Surrogate-model predictions for materials that may not exist (not calculations):

Zr2CuAs [P6_3/mmc] / ML-r2SCAN / imaginary part of the dielectric constant due to interband transitions at 1 eV 23.8
ScCu5Ga7 [Imm2] / ML-r2SCAN / imaginary part of the dielectric constant due to interband transitions at 1 eV 45.6
Rh2InSn [P4/mmm] / ML-r2SCAN / imaginary part of the dielectric constant due to interband transitions at 1 eV 17.4
La2Rh3Ir [R-3m] / ML-r2SCAN / imaginary part of the dielectric constant due to interband transitions at 1 eV 59
ScTi2Ga9Cu2Ni4 [Fmm2] / ML-r2SCAN / imaginary part of the dielectric constant due to interband transitions at 1 eV 38.6
Sr3Y2ZnP2Rh4 [P4/nmm] / ML-r2SCAN / imaginary part of the dielectric constant due to interband transitions at 1 eV 22.6
Y6In6CuTeP4 [P-62m] / ML-r2SCAN / imaginary part of the dielectric constant due to interband transitions at 1 eV 27.1
YRuSi2 [Cmce] / ML-r2SCAN / imaginary part of the dielectric constant due to interband transitions at 1 eV 26.5
BaMg4BIrPt [P2/m] / ML-r2SCAN / imaginary part of the dielectric constant due to interband transitions at 1 eV 25.9
La3AsTe2 [C2/m] / ML-r2SCAN+rVV10 / imaginary part of the dielectric constant due to interband transitions at 1 eV 4.11
V3SiB [Cmcm] / ML-r2SCAN / imaginary part of the dielectric constant due to interband transitions at 1 eV 43.9
CoNiRhPd [I-4m2] / ML-r2SCAN / imaginary part of the dielectric constant due to interband transitions at 1 eV 46.4
Gd2W3Si4 [P2_1/c] / ML-r2SCAN / imaginary part of the dielectric constant due to interband transitions at 1 eV 33.1
Pd4Nb3 [Immm] / ML-r2SCAN / imaginary part of the dielectric constant due to interband transitions at 1 eV 45.5
Pd3Sc2Tl2 [C2/m] / ML-r2SCAN / imaginary part of the dielectric constant due to interband transitions at 1 eV 35.2
Ta2Mo3 [R-3m] / ML-r2SCAN / imaginary part of the dielectric constant due to interband transitions at 1 eV 42.0
Sr8Sb5S [I-4] / ML-r2SCAN+rVV10 / imaginary part of the dielectric constant due to interband transitions at 1 eV 2.78
FePd5Ga4 [P4/mmm] / ML-r2SCAN / imaginary part of the dielectric constant due to interband transitions at 1 eV 23.2
CuMg2Al2 [I4/mmm] / ML-r2SCAN / imaginary part of the dielectric constant due to interband transitions at 1 eV 48.4
Zr5Zn2Ga2 [I4/mmm] / ML-r2SCAN / imaginary part of the dielectric constant due to interband transitions at 1 eV 36.9
Al2GeSbRh2 [Cm] / ML-r2SCAN / imaginary part of the dielectric constant due to interband transitions at 1 eV 20.5
Ti3Be2Ni4Pd2 [P-4] / ML-r2SCAN / imaginary part of the dielectric constant due to interband transitions at 1 eV 35.6
Sr2ScCu [P2_1/m] / ML-r2SCAN / imaginary part of the dielectric constant due to interband transitions at 1 eV 28.3
GaNiRhMn2 [I-4m2] / ML-r2SCAN / imaginary part of the dielectric constant due to interband transitions at 1 eV 32.2
Ca4In3Ge [P4/mmm] / ML-r2SCAN / imaginary part of the dielectric constant due to interband transitions at 1 eV 20.4
BiHfGe3 [P2_1/m] / ML-r2SCAN / imaginary part of the dielectric constant due to interband transitions at 1 eV 34.3
Ba2CoPtN [P4/mmm] / ML-r2SCAN+rVV10 / imaginary part of the dielectric constant due to interband transitions at 1 eV 11.1
YHf2Rh3 [P-3m1] / ML-r2SCAN / imaginary part of the dielectric constant due to interband transitions at 1 eV 25.1
UNi8 [I4/mmm] / ML-r2SCAN / imaginary part of the dielectric constant due to interband transitions at 1 eV 54.3
CaYMgGa [P4mm] / ML-r2SCAN / imaginary part of the dielectric constant due to interband transitions at 1 eV 32.4
Ni2Ir4Ge3As [P-4m2] / ML-r2SCAN / imaginary part of the dielectric constant due to interband transitions at 1 eV 31.8
Ga3Se2S2 [C2/m] / ML-r2SCAN / imaginary part of the dielectric constant due to interband transitions at 1 eV 5.9